Surrogate-model predictions:

Compound, Space group, Case, Functional, Remark, Result
Ti2FeCl10 bilayer, -, -, ML-r2SCAN+rVV10, this method failed a lab check, interfacial work of separation 0.207 J/m2
Ni8MnTa3(10-11) surface, P3m1, -, ML-r2SCAN, -, surface energy per unit area 2.69 J/m2
AlBi3O6, Ia-3, -, ML-HSE06, -, E_form -1.41 eV/atom
Ga2Al3La10Te5, Immm, -, ML-HSE06, -, estimated bandgap energy 0.00 eV
GaAs0.5625Sb0.4375/In0.3125Ga0.6875Sb on InP(110), -, -, ML-HSE06 + spin-orbit coupling, this method failed a lab check, hole barrier from the first layer into the second layer -0.65 eV
FrFe(CO3)2, R-3, -, ML-r2SCAN+U, -, hole mass 4.4 m₀
Y2ZnAs2Se, R3m, -, ML-r2SCAN and r2SCAN+rVV10, -, high-frequency dielectric constant 10.4
CuZn (110)/OsB2 (210) (ruthenium diboride structure) interface, -, -, ML-r2SCAN+rVV10, this method failed a lab check, ideal work of separation (W_sep) 2.84 J/m2
C24H26N4Ni2O16, P-1, -, ML-r2SCAN+rVV10, -, shear modulus 11.1 GPa
a-Fe78B12Cr10, -, -, ML-r2SCAN, a learned potential made the glass, volumetric mass density 7.36 g/cm3
β-In0.5Ga1.5O3/β-Al1.25In0.25Ga0.5O3 heterojunction on a (−201) β-Al0.5In0.25Ga1.25O3 substrate, -, -, an ML model of a dielectric-dependent hybrid + spin-orbit coupling, this method failed a lab check, electron barrier from the first layer into the second layer 0.87 eV
Al4CaSrO8(101) surface, P2_1, from the bulk band edges, ML-r2SCAN, -, ionization energy 6.75 eV